To the reader: each result here is what a machine-learned model estimates the named functional would give, not a calculation or measurement. Some random noise has been added.

The surrogate HSE06 hybrid DFT value of the binding energy E$_{b}$ for neutral defects (positive if bound) for a defect pair of substitutional Te on the As site and a S interstitial defect in cubic BAs (F-43m, no. 216) is 1.3 eV.
With exchange and correlation described by surrogate HSE06 hybrid DFT, the trapping energy (energy released when the neutral cluster binds one more neutral interstitial) for interstitial B held at a vacancy decorated with three Al on adjacent substitutional sites in Si is 5.02 eV.
[surrogate r2SCAN+rVV10] The work of separation (relaxed separated slabs minus the joined interface, per unit area, with the impurity on its preferred side) for an overlayer of Rh (111) on Ni2B (101) with an amount of F equivalent to 0.15 ML at the buried interface (remark: this method has passed no lab check, and failed one on pairs that react) is about 3.6 J m-2.
Question: For a nitrogen dopant on an arsenic site complexed with an iron dopant on a boron site in zinc-blende BAs, what is the Eb (neutral pair from neutral constituents, energy cost of separating the pair) in surrogate HSE06 hybrid DFT? Answer: 2.1 eV.
Result for a Sr-on-Ge substitution neighboring a W-on-Si substitution in zinc-blende Si$_{0.5}$Ge$_{0.5}$ (an ordered alloy), surrogate HSE06 hybrid DFT level, binding energy (isolated defects minus complex) for neutral pair from neutral constituents: about 2.9 eV.
Going by surrogate HSE06 hybrid DFT, the E_bind for neutral defects (positive means attraction) for a defect pair of a C interstitial defect and a Si dopant on a N site in zinc-blende BN should be 2.2 eV.
Surrogate HSE06 hybrid DFT puts the pairing energy (neutral defects, energy cost of separating the pair) for a substitutional tungsten impurity at the silicon site paired with a substitutional carbon impurity at the silicon site (W_Si–C_Si) in zincblende Si0.5Ge0.5 (No. 216, ordered alloy) at 0.4 eV.
When the B_Ge substitutional defect at the interface between PdIn (CsCl type) and Ge (001) (remark: an idealized interface) is treated with surrogate r2SCAN meta-GGA, the segregation energy (energy change on moving the dopant from inside the semiconductor to its most stable interface site) is about -0.37 eV.
For the segregation energy (final minus initial energy as the dopant leaves the semiconductor interior for the best interface site) of the Ag_i defect at the interface of IrSi on Si (110) (remark: an idealized interface), surrogate r2SCAN meta-GGA yields about -1.9 eV.
Surrogate r2SCAN meta-GGA minimum segregation energy (interface minus semiconductor interior, at the most favourable site) for the Bi-on-Si substitution at an interface site in the WNi4/Si (001) stack (remark: an idealized interface): -1.06 eV.
Going by surrogate r2SCAN meta-GGA, the solute segregation energy (energy with the dopant at its preferred interface site less that with it in the semiconductor) for Be substituting for Si at the interface of Si (110) with an overlayer of YZn (remark: an idealized interface) should be -2.3 eV.
The dopant segregation energy (best interface site relative to the semiconductor interior, negative if the interface is preferred) that surrogate r2SCAN meta-GGA assigns to the Se-on-Si substitution at the interface of HfB2 (AlB2 type) on Si (001) (remark: an idealized interface) is about -2.7 eV.
For a system consisting of the H interstitial at the interface of Ge (110) with an overlayer of Ni2Si (remark: an idealized interface), the surrogate r2SCAN meta-GGA best-site segregation energy (interface minus semiconductor interior) is -1.4 eV.
We report the surrogate r2SCAN meta-GGA interfacial segregation energy (energy at the preferred interface site, taking the semiconductor interior as zero) for an extra C atom between lattice sites where Zr3Si2 meets Ge (111) (remark: an idealized interface) as about -3.2 eV.
The surrogate r2SCAN meta-GGA data give the interface segregation energy (referenced to the dopant inside the semiconductor, negative if the best interface site attracts it) for the LuSi/SiGe (001) interface with a single N interstitial (remark: an idealized interface) as -2.16 eV.
For the binding energy (positive if they attract) (between neutral defects) of a nearest-neighbor Cl_N–V_Ga pair in GaN, surrogate HSE06 hybrid DFT yields 6.24 eV.
